These calculated values have been blurred a little, so none is exact

{"formula": "diamond-cubic Ge", "sg": "Fd-3m", "case": "nearest-neighbour configuration of the Ga_Ge substitutional defect and a single Ge vacancy", "xc": "approximate HSE06", "reaction energy gain for Ga_Ge(-1) + v_Ge(-2) → Ga_Ge–v_Ge(-3) [eV]": 0.07}